* Cu, interstitial copper (Cu_{i}) diffusion, path: the easiest: ML-r2SCAN on a learned potential's paths migration barrier 0.1 eV
* ordered Mg0.25Cd0.75Se (P-43m), interstitial magnesium (Mg_{i}) diffusion, ion charge: 2, path: the easiest: ML-HSE06 on a learned potential's paths migration barrier 0.9 eV
* ScYN2 (Cm), scandium diffusion via vacancies, ion charge: 3, path: the easiest: ML-r2SCAN on a learned potential's paths migration barrier 2.8 eV
* TaScO4 (P2/c), scandium diffusion via vacancies, ion charge: 3, path: the easiest: ML-r2SCAN on a learned potential's paths migration barrier 2.4 eV
* TaNbC (P3m1), C migration by the vacancy mechanism, path: the easiest: ML-r2SCAN on a learned potential's paths migration barrier 3.7 eV
* Al2Zn2Te5 (Fmm2), Te migration by the interstitial mechanism, path: the easiest: ML-r2SCAN on a learned potential's paths migration barrier 0.2 eV
* SnGa8Zr2La5 (Fddd), interstitial lanthanum (La_{i}) diffusion, path: the easiest: ML-r2SCAN on a learned potential's paths migration barrier 0.7 eV
* Ir3TlZr5La7 (Pmc21), interstitial thallium (Tl_{i}) diffusion, path: the easiest: ML-r2SCAN on a learned potential's paths migration barrier 0.7 eV
* Bi3Ge (P-4m2), bismuth diffusion via vacancies, path: the easiest: ML-r2SCAN on a learned potential's paths migration barrier 0.3 eV
* In6Ag4Ba (P-6m2), barium diffusion via vacancies, path: the easiest: ML-r2SCAN on a learned potential's paths migration barrier 2.8 eV
* Cu2CoP3S6 (P1), copper diffusion via vacancies, ion charge: 1, path: the easiest: ML-r2SCAN on a learned potential's paths migration barrier 0.9 eV
* LaHF10Al2 (P21/m), hydrogen diffusion via vacancies, ion charge: 1, path: the easiest: ML-r2SCAN on a learned potential's paths migration barrier 1.6 eV